Calculated results with some random noise added

approximate HSE06 run on monoclinic HfO2, complex of C at an O site and a Cu atom at an interstitial site (remark: C_O–Cu_i(+7) may not be converged; the host may rearrange around C_O(+6); C_O(+6) may not be converged; a level of C_O–Cu_i may be missing) finished: defect-pair binding energy for C_O(+6) + Cu_i(+1) → C_O–Cu_i(+7) = -0.56 eV